Learned estimates of DFT results for materials that may not exist.

1. amorphous Si76Zn24 oxide: ML-r²SCAN+rVV10 (remark: a learned potential made the glass) formation energy E_f -2.70 eV atom⁻¹
2. amorphous In51Sn43P6 oxide: ML-r²SCAN+rVV10 (remark: a learned potential made the glass) formation energy E_f -1.83 eV atom⁻¹